Surrogate-model predictions

monoclinic HfO2 (P21/c), La on Hf's site next to interstitial Ni by ML-estimated HSE06 (remark: shallow levels aren't counted) → -2/-3 level relative to the VBM 5.62 eV
α-quartz SiO2, first-neighbour pair formed by one Si atom in an interstitial position and interstitial Cu by ML-estimated HSE06 (remark: shallow levels aren't counted) → +1/0 level relative to the VBM 5.35 eV
alpha-Al2O3 (R-3c), F_O-Sc_Al pair by estimated HSE06 (remark: shallow levels aren't counted) → ε(+1/-1) referenced to the valence band edge 6.97 eV
4H-silicon carbide, pair made of the vanadium interstitial and the vanadium interstitial by surrogate DFT-HSE06 (remark: shallow levels aren't counted) → transition level above valence band (+4/+2) 0.46 eV
hafnon, HfSiO4, Y substituting for Hf paired with a Co_i interstitial by surrogate HSE06 (remark: shallow levels aren't counted) → transition level for 0/-1 relative to the VBM 5.96 eV
Hf0.5Zr0.5O2 in hafnia's polar orthorhombic form, with Hf and Zr in alternate (001) planes, one Sr atom in place of a host Zr atom and one Cr atom in an interstitial position on neighbouring sites by surrogate HSE06 (remark: shallow levels aren't counted) → transition level above valence band (+2/+1) 1.66 eV
c-BN, As_B-Sr_B complex by ML-predicted HSE06 (remark: shallow levels aren't counted) → position of the +1/-1 level above the VBM 4.31 eV
zinc-blende GaAs, La at a site normally held by Ga next to O substituting for As by estimated HSE06 (remark: shallow levels aren't counted) → +1/-1 level relative to the VBM 0.89 eV
monoclinic Ga2O3, nearest-neighbour pair of Ca substituting for Ga and Mo at a site normally held by Ga by ML-estimated HSE06 (remark: shallow levels aren't counted) → +2/+1 thermodynamic level (from VBM) 1.76 eV
wurtzite AlN (P63mc), iron in place of one aluminum atom paired with germanium at an aluminum site by ML-estimated HSE06 (remark: shallow levels aren't counted) → location of ε(+1/0) above the valence band edge 2.77 eV
rock-salt MgO, Li at a site normally held by Mg in the first coordination shell of one C atom in place of a host O atom by ML-predicted HSE06 (remark: shallow levels aren't counted) → transition level above valence band (+5/+3) 1.3 eV
hexagonal La2O3, Be_La-V_La pair by ML-estimated HSE06 (remark: shallow levels aren't counted) → ε(0/-1) above the valence band maximum 1.26 eV
diamond cubic Si, selenium atom occupying a silicon site paired with a Mn_i interstitial by ML-HSE06 (remark: shallow levels aren't counted) → ε(+2/+1) − E_V 0.18 eV
wurtzite GaN, P on Ga's site next to interstitial F by ML-HSE06 (remark: shallow levels aren't counted) → +1/-1 level, VBM-referenced 3.17 eV
cubic In2O3, Be on the In site paired with Sn substituting for In by estimated HSE06 (remark: shallow levels aren't counted) → thermodynamic +1/0 level above the valence band 0.86 eV